ML-r2SCAN gives Ta2MgS4 in Imm2 (at a temperature of 300 K) an isotope-pure lattice thermal conductivity (LTC) of 14.6 W m-1 K-1.
ML-r2SCAN predicts that Al2Pb2KCs3 in P-42c (temperature: 300) has a r2SCAN-BTE orientationally averaged lattice thermal conductivity at 300 K in the isotopically pure limit of 0.259 W m-1 K-1.